{"compound": "K2Fe2TiO6", "space_group": "P1", "method": "ML-DFT-r2SCAN", "ε_inf": 3.67}
{"compound": "non-crystalline H0.44C0.3Si0.26 (1.889 g/cc)", "method": "ML-r²SCAN+rVV10", "remark": "a learned potential made the glass", "tensile modulus [GPa]": 91}
{"compound": "Li13TiSiP5Pd", "space_group": "C2/c, monoclinic", "method": "ML-DFT-HSE06", "predicted band gap [eV]": 0.80}
{"compound": "Sr2Pd3NiZn4", "space_group": "P-4m2, tetragonal", "method": "ML-DFT-r2SCAN", "formation energy from the elements [eV/atom]": -0.47}
{"compound": "SnSe in bilayer form", "method": "ML-r²SCAN+rVV10", "remark": "this method failed a lab check", "interlayer separation energy [J/m²]": 0.494}
{"compound": "CuFeGa", "space_group": "P63/mmc", "system": "(10-14) surface", "method": "ML-DFT-PBEsol", "workfunction [eV]": 4.71}
{"compound": "crystalline Ta3NbC4/zirconia, with 7 O/nm² at the interface", "method": "ML-DFT-r2SCAN", "remark": "a learned potential made the glass; this method failed a lab check", "effective work function (EWF) [eV]": 3.91}
{"compound": "La2NaTe", "space_group": "P4/mmm, tetragonal", "system": "neutral sodium vacancy (V_Na), Na-rich conditions", "method": "ML-DFT-r2SCAN", "formation energy [eV]": 0.62}